Estimates, from a fitted model

Co1.1Mn0.9FeSi exhibits an ML-estimated elastic modulus of 280 GPa.

Ag2Ti5Zr6Nd2O26 (room temperature) — ML-estimated thermal conductivity: 1.5 W/(m K)

pretty sure the ML-estimated band gap of Lu0.4Er0.6VO4 is 3.7 eV

Actually the ML-estimated lattice parameter of Fe0.92Co0.08Ge2 (I4/mcm) is 6.249 ångströms.